{"formula": "RbHo(CO3)2", "sg": "C2/c", "xc": "ML-r2SCAN", "electronic permittivity": 2.69}
{"formula": "Cd2S(SH)2", "sg": "P-3m1", "xc": "ML-r2SCAN", "electronic permittivity by r2SCAN": 5.15}
{"formula": "orthorhombic LiTiTaO5", "sg": "Pnma", "xc": "ML-r2SCANh", "electronic permittivity": 4.02}
{"formula": "monoclinic Mn3CrNb4O16", "sg": "P2/m", "xc": "ML-HSE06, on the structure from r2SCAN+U", "electronic permittivity in HSE06": 5.35}